Estimated by a model fitted to DFT

| Compound | Symmetry | System | Functional | Remark | Result |
|---|---|---|---|---|---|
| ZnSe | F-43m | interstitial phosphorus diffusion, zinc-blende, charge -1 | ML-predicted r2SCAN | - | migration barrier 0.89 eV |
| zinc-blende InP | F-43m | single C atom replacing P adjacent to Ta on the In sublattice | ML-estimated HSE06 | shallow levels aren't counted | (+1/0) level measured from the valence band maximum 1.31 eV |
| HfZrO4 | Pc | Y atom occupying a Zr site beside a Na_Hf substitution, an ordered alloy | ML-estimated HSE06 | shallow levels aren't counted | position of the +1/0 level above the VBM 0.56 eV |
| diamond-cubic Ge | Fd-3m, no. 227 | interstitial vanadium diffusion, charge state 0 | ML-predicted r2SCAN | - | migration barrier 0.93 eV |
| monoclinic ZrO2 | - | arsenic in place of one zirconium atom next to a missing oxygen atom | ML-estimated HSE06 | shallow levels aren't counted | transition level above valence band (-2/-3) 4.59 eV |
| α-quartz SiO2 | - | vanadium interstitial defect paired with an arsenic atom occupying an oxygen lattice site | ML-predicted HSE06 | - | binding energy (energy cost of separating the pair) for As_O (q = +2) + vanadium_i (q = +2) → (As_O-vanadium_i) (q = +4) -0.9 eV |
| zinc-blende GaAs | F-43m | La on Ga's site next to Si on Ga's site | estimated HSE06 | - | binding energy when E_F lies at the valence band's top 0.13 eV |
| 3C-SiC | - | Be-on-C substitution adjacent to Pd at a site normally held by Si | ML-estimated HSE06 | - | binding energy evaluated at the conduction band's bottom 0.03 eV |
| quartz-type GeO2 | - | C on Ge's site next to N on O's site | ML-estimated HSE06 | shallow levels aren't counted | energy of the 0/-1 transition above the valence band top 3.74 eV |
| AlN | P63mc | Mo in interstitial configuration carrying total charge +4, wurtzite | ML-estimated r2SCAN | - | hopping barrier for long-range diffusion 2.21 eV |
| cubic BAs | F-43m | B at an As site next to Mg substituting for B | surrogate HSE06 | - | binding energy (positive if they attract) (B_As(-2) + Mg_B(-1) → B_As–Mg_B(-3)) -0.75 eV |
| wurtzite GaN | P63mc | nearest-neighbor pair of substitutional S on the N sublattice and a Re atom occupying a Ga site | surrogate HSE06 | - | binding energy (positive if they attract) (Re_Ga(+3) + S_N(+1) → Re_Ga–S_N(+4)) -1.95 eV |